A fitted model's guesses for real and hypothetical materials

[ML-r2SCAN+U] RbGaTiO₄ (R3̄): bulk modulus B0 = 43.4 GPa
[ML-r2SCAN+U] K₃Cu₂NiF₉ (P31m): bulk modulus B0 = 70 GPa